Estimated by a model fitted to DFT

Formula, Theory, Remark, Ideal work of separation [J m⁻²]
MoB2(01-12) [R-3m] on a TiGa3(001) [I4/mmm] substrate, surrogate r2SCAN+rVV10, -, 3.63
PdSi(101) [Pnma] on a NbB(001) [Cmcm] substrate, surrogate r2SCAN+rVV10, -, 3.91
V3Ge(100) [Pm-3n] on a MnF2(110) [P4_2/mnm] substrate, surrogate r2SCAN+rVV10, this method failed a lab check: work of separation, 1.79
Fd-3m PrPt2(111) on C2/c Pd5B2(100), surrogate r2SCAN+rVV10, -, 3.36
Mo2C(101) [Pbcn] on an Ac(111) [Fm-3m] substrate, surrogate r2SCAN+rVV10, -, 3.01
Ni(001) on Mo2N(001) (anti-anatase structure), surrogate r2SCAN+rVV10, "this method has passed no lab check, and failed one on pairs that react", 4.01
Tc(0001) [P6_3/mmc] on a ZnTiO3(10-14) [R-3] substrate, surrogate r2SCAN+rVV10, this method failed a lab check: work of separation, 1.85
P63mc Ru7B3(10-10) on Ibam Ba2ZnSb2(010), surrogate r2SCAN+rVV10, this method failed a lab check: work of separation, 1.8
BaTiO3(210) [P4mm] on a BaZnF4(010) [Cmc2_1] substrate, surrogate r2SCAN+rVV10, -, 0.8
Pnma HfSi(001) on P4/mbm Hf3Ge2(100), surrogate r2SCAN+rVV10, -, 4.67
Hf2S(10-12) [P6_3/mmc] on a Th3N4(0001) [R-3m] substrate, surrogate r2SCAN+rVV10, this method failed a lab check: work of separation, 2.42
Pm-3m TbZn(110) on I-4 Ni3P(110), surrogate r2SCAN+rVV10, -, 2.9
Ni3Se2(10-11) [R32] on a Cu15Si4(100) [I-43d] substrate, surrogate r2SCAN+rVV10, -, 1.67
R-3m Bi(0001) on P-3m1 SnSe2(0001), surrogate r2SCAN+rVV10, this method failed a lab check: work of separation, 0.35
CuSe2(010) [Pnnm] on a LiF(100) [Fm-3m] substrate, surrogate r2SCAN+rVV10, this method failed a lab check: work of separation, 0.21
SrTl(111) [Pm-3m] on a V3Ge(111) [Pm-3n] substrate, surrogate r2SCAN+rVV10, -, 2.14